Estimates from a network trained on simulations for possibly hypothetical materials:

When amorphous Zr22.9Ta8.9O68.2 is calculated with ML-r2SCAN with HSE06's shift (remark: a learned potential made the glass; this method failed a lab check), the estimated Tauc gap is 4.9 eV.